Estimates, from a fitted model

# ML-estimated melting temperature T_m [K]; ML-estimated Debye temperature θ_D [K]; ML-estimated Young modulus [GPa]; ML-estimated polycrystalline bulk modulus [GPa]; ML-estimated enthalpy of formation [eV/atom]
Zn3Li6TeBr14: 640, 169, 21.7, 17.3, -1.33
ZnRb3Br5: 790, 132, 16.7, 12.3, -1.81
EuGe4: 1000, 271, 89, 61, -0.39
SnZr: 1900, 294, 136, 105, -0.69
RbCl0.95Br0.05 (space group Fm-3m, #225): 960, 166, 19.3, 16.5, -2.24
LiSbP2Nb6: 2000, 349, 203, 163, -0.65
In2C2O7: 1400, 424, 115, 108, -1.71
AgCaF3: 1100, 326, 67, 70, -2.93
TlHoLi2F6: 960, 295, 70, 55, -3.32
Mg5Zr (space group F-43m): 1000, 368, 70, 50.0, -0.03
cerium monocarbide (CeC): 2100, 286, 103, 88, -0.47
MgCu5: 1200, 328, 112, 113, -0.07
K0.3Tl0.7I: 660, 101, 17.5, 14.3, -0.91
EuFe4O7: 1700, 466, 160, 160, -2.04
In5Lu3O12 (space group Ia-3d): 2300, 410, 182, 166, -2.67
Cd2VBO6 (space group Cmc21, #36): 1300, 372, 97, 101, -2.08
FeBaSeBr9: 550, 127, 17.3, 14.3, -0.95
VY: 1500, 251, 69, 68, 0.06
TiSiPbO5: 1400, 417, 134, 91, -2.71
GaSb0.9Bi0.1: 880, 257, 76, 57, -0.19
iron monochloride (FeCl): 850, 215, 38.4, 32.6, -0.83
Na2SnAs2Se6: 700, 173, 27.9, 22.7, -0.54
Al2N3Br3: 620, 203, 26.8, 16.2, -0.75
potassium hexabromohafnate (K2HfBr6): 1000, 137, 18.4, 14.0, -1.89